Machine-learning estimates, not calculations

1. α-quartz SiO2 [P3221], Be on Si's site next to interstitial Li: ML-HSE06 binding energy (positive if they attract) (Be_Si(0) + Li_i(+1) → Be_Si–Li_i(+1)) 0.65 eV
2. bulk 2H-WS2, Mo on W's site next to P on S's site: surrogate HSE06 energy lowering upon pairing, Mo_W(0) + P_S(-1) → Mo_W–P_S(-1) -0.12 eV